Approximate values from a learned model for materials that may not exist (not calculations):

At the ML-r2SCAN+rVV10 level, Cs6SrCaTe4S (space group Cc) shows a mh* along c of 4.9 mₑ.
According to ML-PBEsol+U, Na3PbF7 (space group Cm) has a max. polar LO freq. of 527 1/cm.
According to ML-DFT (r2SCAN), barium iron oxide (BaFe2O3) (space group I4_1/amd) has a r2SCAN band gap without spin-orbit coupling of 0.86 eV.
At the ML-DFT (r2SCAN) level, Sc2Zr2Ge2N (space group I4/mmm) shows a C44 of 43.7 GPa.
According to ML-r2SCAN+rVV10, yttrium tin selenide (Y2SnSe4) (space group Immm) has an estimated direct gap Eg^dir of 1.41 eV.
At the ML-r2SCAN with HSE06 band edges level, a Si atom occupying a P lattice site (Si_P) in lithium magnesium gallium phosphide (LiMgGaP2) (space group Fdd2) (Δμ at the growth limit of lowest defect ΔHf) (remark: further charges may be stable) shows a formation energy at the VBM for charge state -1 of 2.57 eV.
According to ML-r2SCAN+rVV10, RbYSi2Te2O12 (space group P312) has a cell volume per atom of 13.6 Å3/atom.
At the ML-DFT (r2SCAN) level, V2MnIr3 intermetallic (space group Cmmm) shows a density of states at the Fermi level of 0.64 per eV per atom.